formula	space group	method	result
Sc5Ba2Si2	Cmce	ML-r2SCAN meta-GGA	mean interband ε2 from 800 to 2500 nm 27
Mg2Au3Ga2	C2/m	ML-r2SCAN meta-GGA	states at Fermi level 0.27 per eV per atom
strontium gold oxide Sr5Au2O8	#139	ML-r2SCAN meta-GGA	elastic constant (C12) 103 GPa
SrLaTaVO6	#7	ML-r²SCAN+rVV10 shifted to the HSE06 gap	Abbe number 9
SeNiAu3	#15	ML-r2SCAN meta-GGA	states at the Fermi level 0.37 per eV per atom
V-In-Pt compound VIn4Pt15	#123	ML-r2SCAN meta-GGA	spin polarisation at Fermi level 16 %
Y14Th8BeS14N16	#139	ML-r2SCAN meta-GGA	electron mass (in the ab plane) 0.5 m_e
calcium beryllium telluride Ca3BeTe4	#123	ML-r²SCAN shifted to the HSE06 gap	direct absorption at 589 nm 0 per μm